A fitted model's guesses for materials that may not exist (not simulated directly):

Formula & Space group & Case & Functional & Result \\
\hline
SH₇SiN₉ & C2/c & S and N on each other's sites, charge: 0 & ML-r²SCAN+rVV10 & antisite pair formation energy (nearby sites) 2.7 eV \\
GaMoO₄F & P4/nmm & - & ML-r²SCAN & hole effective mass 2.5 mₑ \\